O3RaSn (space group Pm-3m, #221) was studied in ML-r2SCAN+rVV10, where its E_form equals -2.43 eV per atom.
Ca2O3Ra (space group P-3m1, #164) was studied in ML-r2SCAN, where its E_form equals -2.86 eV per atom.
Within ML-r2SCAN, Cu2PdPt2 (space group Cmmm, #65) is found to have an E_form of -0.10 eV per atom.
Within ML-LDA, Au3Zr4 (space group I4/mmm, #139) is found to have an E_form of -0.53 eV per atom.